Output of a DFT surrogate for possibly hypothetical materials (not calculations):

At the ML-r2SCAN+rVV10 with HSE06 band edges level, Si on As's site in K3Ag3As2 (space group R-3m) (in the growth that favours it most) (remark: further charges may be stable) shows a ΔH_f (E_F = E_VBM + E_g/2) of 1.3 eV.

According to ML-r2SCAN with HSE06 band edges, an Y antisite on the Cu site in CuO2Y (space group No. 194) (at the chemical potential limit most favorable to the defect) (remark: further charges may be stable) has a ΔH_f (E_F = E_VBM + E_g/2) of 5.0 eV.